Estimates, from a fitted model

For each compound: ML-estimated thermal conductivity [W m⁻¹ K⁻¹]; ML-estimated average atomic volume [Å³]; ML-estimated formation enthalpy [eV atom⁻¹]; ML-estimated linear expansion coefficient [×10⁻⁶ K⁻¹]
Y2Na2Ba3Sb2S10 is 0.84 26 -1.72 15.6
In0.94Cr0.06AlF6 is 5.0 12.6 -3.34 22.6
MnAsS3 is 2.80 21 -0.53 14.0
NaPt3Se8Au is 1.31 22 -0.40 14.3
SiPdSn is 24.7 18.4 -0.40 13.4
FeCr2Cu2HO9 is 2.35 11.9 -1.46 9.5
AlSrBS4 is 1.77 22 -1.41 13.0
NaLuMo2O8 is 2.81 13.0 -2.51 11.6
Mg2TlGa4LuS10 is 1.22 22 -1.24 8.8
KSe is 1.10 35 -1.10 32.3
Cd0.96Hg0.04S is 6.4 25 -0.75 3.4
HfK4O4 is 1.67 19.9 -2.38 21.3
ZnSiP1.8As0.2 is 13.1 19.2 -0.41 5.7
AgTbO2 is 5.5 16.7 -2.49 4.5
PtC4S2F2 is 2.84 17.6 -0.31 22.9
FeOBr (Pmmn) is 7.1 18.3 -1.25 16.7
CeMg2Ni0.95Ir0.05 is 6.9 22 -0.27 16.0
IrNb4S8 is 3.53 17.8 -1.17 10.2
NiGeAs is 18.8 15.5 -0.27 12.3
Ag2Ho3Br11 is 0.59 30 -1.73 22.7
Bi1.27Sb0.73Se3 is 0.62 28 -0.27 16.8
HoSiNi is 14.4 16.7 -0.86 11.7
Rb0.88Ag0.1GaSe1.98S0.02 is 0.75 29 -1.05 21.5
LaBiSe3 is 0.66 28 -1.27 14.2